Provenance: each value below was estimated by a machine-learned model emulating the named method, and none was calculated or measured. Some random noise has been added.

The ML-predicted hybrid DFT (HSE06) functional places the binding energy of the complex for neutral defects (isolated defects minus complex) for the V_{O}–Ta_{Y} complex in cubic yttrium(III) oxide (Ia-3, no. 206) at -0.1 eV.
If ML-predicted hybrid DFT (HSE06) is used for an extra Ta atom on the monolayer adjacent to an adsorbed Nb atom in ML MoTe2, the resulting pair stabilization energy (energy saved by combining two neutral defects into a neutral complex) is about 0.23 eV.
With exchange and correlation described by ML-predicted hybrid DFT (HSE06), the binding energy of the complex (neutral pair from neutral constituents, positive means attraction) for Mn on Hf's site next to interstitial Nb in monoclinic HfO2 (P21/c) is 7.1 eV.
At the ML-predicted hybrid DFT (HSE06) level, the defect binding energy (pair and separate parts all uncharged, positive means bound) for the nearest-neighbour pair of one Na atom adsorbed on the sheet and one Pd atom adsorbed on the sheet in ML WS2 is about 1.70 eV.
The binding energy that ML-predicted hybrid DFT (HSE06) assigns to Nb substituting for W adjacent to Bi at a site normally held by Se in ML WSe2 (remark: all defects neutral) is 0.8 eV.
